| Crystal | Symmetry | System | Functional | Remark | Result |
|---|---|---|---|---|---|
| Sb | R-3m | dilute Ge solute | ML-r2SCAN+rVV10 | - | E<sub>sol</sub> relative to the pure solute element 0.27 eV |
| ordered Ba<sub>1.5</sub>Sr<sub>1.5</sub>CrO<sub>6</sub> | I4 | - | ML-DFT (r2SCAN) | - | static k value 17.0 |
| amorphous Si<sub>0.5</sub>B<sub>0.28</sub>Ca<sub>0.13</sub>Ta<sub>0.09</sub>O<sub>1.775</sub> | - | - | ML-r2SCAN+rVV10 | a learned potential made the glass | density ρ 2.85 g/cm³ |
| ordered CdTe<sub>0.75</sub>S<sub>0.25</sub> | Pmc2<sub>1</sub> | - | ML-r2SCANh | - | static k value 9.8 |
| K<sub>2</sub>CoO<sub>3</sub> | Cmce | - | ML-DFT (r2SCAN) | - | G-modulus 20.0 GPa |
| Ti<sub>5</sub>Al<sub>2</sub>C<sub>3</sub>(0001)/KF(100) | - | - | ML-r2SCAN+rVV10 with HSE06 band edges | this method failed a lab check | n-SBH 0.87 eV |
| RhGe/BAs(001) interface | - | - | ML-DFT (r2SCAN) | - | interfacial energy γ 0.88 J m-2 |
| junction between Sr<sub>0.5</sub>Pb<sub>0.5</sub>Zr<sub>0.75</sub>Ti<sub>0.25</sub>O<sub>3</sub> and Ba<sub>0.5</sub>Sr<sub>0.5</sub>Zr<sub>0.75</sub>Sn<sub>0.25</sub>O<sub>3</sub> on Ba<sub>0.5</sub>Pb<sub>0.5</sub>TiO<sub>3</sub>(001) | - | - | an ML model of a dielectric-dependent hybrid with spin–orbit coupling | this method failed a lab check | VBO (first layer − the second layer) 1.47 eV |
| SbPO<sub>4</sub> | P2<sub>1</sub>/m | tungsten replacing antimony | ML-hybrid DFT (HSE06) | further charges may be stable | donor level (+/0) above E<sub>v</sub> 2.65 eV |
| amorphous B<sub>17</sub>Hf<sub>37</sub>P<sub>46</sub> | - | - | ML-DFT (r2SCAN) | a learned potential made the glass | density ρ 8.64 g/cm³ |
| junction between Ge<sub>0.78125</sub>Si<sub>0.21875</sub> and Ge<sub>0.46875</sub>Si<sub>0.53125</sub> on Si<sub>0.75</sub>Ge<sub>0.25</sub>(001) | - | - | ML-HSE06 with spin–orbit coupling | this method failed a lab check | CBO (second layer − the first layer) -0.12 eV |
| V2Ni6Ru | C2/m | - | ML-DFT (r2SCAN) | - | predicted band gap 0.00 eV |